These calculated values have been blurred a little, so none is exact

Compound	Space group	System	Functional	Remark	Result
CdTe (cadmium telluride)	-	Cl_i migration, singly negative	approximate DFT (r2SCAN)	-	migration barrier (in all three dimensions) 0.37 eV
tetragonal strontium titanate	-	vacancy-assisted diffusion of substitutional Cl on O sites, triply positive	approximate DFT (r2SCAN)	The guest and the vacancy have formal charges of one sign, so they may repel, and be kept together only by the definition	migration barrier (in all three dimensions) 0.78 eV
zinc-blende boron nitride	-	Ni_i migration, doubly positive, unpaired electrons: 2	approximate DFT (r2SCAN)	-	migration barrier (in all three dimensions) 1.19 eV
3C-silicon carbide	-	vacancy-assisted diffusion of substitutional Se on Si sites, singly positive, unpaired electrons: 1	approximate DFT (r2SCAN)	-	migration barrier (in all three dimensions) 5.9 eV
GaSb (gallium antimonide)	-	Al_i migration, singly positive	approximate hybrid DFT (HSE06)	-	migration barrier (in all three dimensions) 1.38 eV
anatase titanium dioxide	-	B_i migration, triply positive	approximate DFT (r2SCAN)	-	migration barrier (in all three dimensions) 1.35 eV
fluorite-type calcium fluoride	-	Ta_i migration, doubly positive, unpaired electrons: 1	approximate DFT (r2SCAN)	-	migration barrier (in all three dimensions) 3.04 eV
Si (silicon)	-	vacancy-assisted diffusion of substitutional In on Si sites, singly negative	approximate hybrid DFT (HSE06)	In r2SCAN, at the lowest form, the triplet lies only +0.02 eV from the closed shell before it relaxes, and it has a path only in the smaller cell	migration barrier (in all three dimensions) 2.81 eV
InP (indium phosphide)	-	Si_i migration, doubly positive	approximate DFT (r2SCAN)	-	migration barrier (in all three dimensions) 0.9 eV
LiTaO3	R3c	Mn migration by the interstitial mechanism, rhombohedral, charge +2, unpaired electrons: 5	approximate DFT (r2SCAN)	-	migration barrier (in all three dimensions) 2.21 eV
AlN	P63mc	Ga migration by the vacancy mechanism, wurtzite, on Al's site, paired with a vacancy of Al, charge -3	approximate hybrid DFT (HSE06)	-	migration barrier (within the (0 0 1) plane) 2.48 eV
θ-alumina	-	Cl_i migration, singly positive	approximate DFT (r2SCAN)	-	migration barrier (along [0 1 0]) 0.17 eV
HfSiO4	I41/amd	Cl migration by the vacancy mechanism, zircon-type, on O's site, paired with a vacancy of O, charge +1	approximate hybrid DFT (HSE06)	At the highest saddle the closed shell isn't the lowest electronic state	migration barrier (in all three dimensions) 4.01 eV
wurtzite beryllium oxide	-	N_i migration, singly negative	approximate DFT (r2SCAN)	-	migration barrier (in all three dimensions) 2.18 eV
HfZrO4	Pc	Au migration by the interstitial mechanism, ordered ferroelectric, charge +3	approximate DFT (r2SCAN)	r2SCAN's barrier changed by +0.33 eV from the smaller supercell to the larger, so it may not be converged in the cell's size	migration barrier (along [1 0 0]) 2.13 eV
rhombohedral lanthanum aluminate	-	Ga_i migration, singly positive	approximate DFT (r2SCAN)	-	migration barrier (in all three dimensions) 0.98 eV
zinc-blende ZnS	-	vacancy-assisted diffusion of substitutional Li on Zn sites, triply negative	approximate hybrid DFT (HSE06)	The guest and the vacancy have formal charges of one sign, so they may repel, and be kept together only by the definition	migration barrier (in all three dimensions) 1.68 eV